According to ML-r2SCAN meta-GGA, monoclinic SrMg₃Tl₃HI₄O₁₉ (C2/c, No. 15) has an estimated band gap of 3.2 eV.